Machine-learning estimates, not calculations

| crystal | space group | system | theory | remark | thermodynamic +1/0 level above the valence band [eV] |
|---|---|---|---|---|---|
| α-quartz SiO2 | P3221 | one Hf atom in place of a host Si atom next to the Zn-on-Si substitution | surrogate HSE06 | shallow levels aren't counted | 0.12 |